Machine-learning estimates, not calculations

wurtzite BeO, nearest-neighbour pair of the Ca-on-Be substitution and a single C atom replacing Be
functional: ML-predicted HSE06
neutral complex dissociation energy: 0.79 eV

α-quartz SiO2 (P3221), interstitial H next to interstitial vanadium (V, which isn't a vacancy)
functional: estimated HSE
complex binding energy for (Hᵢ–vanadiumᵢ) (q = -1) from Hᵢ (q = -1) + vanadiumᵢ (q = 0) (energy cost of separating the pair): 0.77 eV

monoclinic ZrO2 (P21/c), N on O's site next to Zr on O's site
functional: ML-predicted HSE06
binding energy (positive if they attract) (N_O(-1) + Zr_O(+1) → N_O–Zr_O(0)): 1.24 eV

4H-SiC, F_Si substitutional defect directly beside one Mg atom in place of a host Si atom
functional: ML-HSE06
energy gain upon F_Si(+1) + Mg_Si(-1) → F_Si–Mg_Si(0): 2.25 eV